tetragonal SrCu8As4 in I4/m, #87; ML-DFT (r2SCAN); estimated electronic band gap 0.00 eV
orthorhombic Nb2VSb in Ama2, #40; ML-vdW-DF-cx; estimated electronic band gap 0.00 eV
trigonal Na2BaMnV2O8 in P-3, #147; ML-r2SCAN+U; estimated electronic band gap 2.75 eV
monoclinic Sr2MgAlN3 in Pc, #7; ML-DFT (r2SCAN); estimated electronic band gap 2.32 eV